Formula	Symmetry	Theory	Result
orthorhombic O10Sn2V3	Pmn21	ML-HSEsol, of the electrons alone, at long wavelengths	RI 2.39
tetragonal Ge5Mg3	P4/mmm	ML-r²SCAN	plasmonic quality factor −ε_1/ε_2 at 633 nm 1.20